Estimated by a model fitted to DFT

MoSi2-type TaNi2(001)/kagome CoSn(10-10) stack
functional: ML-predicted r²SCAN+rVV10
work of interfacial separation: 3.58 J m-2

orthorhombic TlAgTe(100)/wolframite InNbO4(010) stack
functional: ML-predicted r²SCAN+rVV10
work of interfacial separation: 0.46 J m-2

Fm-3m ScSb(100) on P6/mmm YCo5(0001)
functional: ML-predicted r²SCAN+rVV10
work of interfacial separation: 2.58 J m-2

hexagonal AlB2(10-11)/tetragonal V8N(100) stack
functional: ML-predicted r²SCAN+rVV10
work of interfacial separation: 5.54 J m-2